# ML estimates for known or invented materials

ML-hybrid DFT (HSE06) gives InAgSiSe4 [I-4] a reflectance below the gap of 0.187.

ML-DFT (r2SCAN) gives SnRb4GeTe2O12 [P1] a reflectance below the gap of 0.072.

ML-DFT (r2SCAN) predicts that Au2Sr5O8 [I4/mmm] has a reflectance below the gap of 0.124.

ML-hybrid DFT (HSE06) predicts that PtSiO4 [Pnc2] has a reflectance below the gap of 0.165.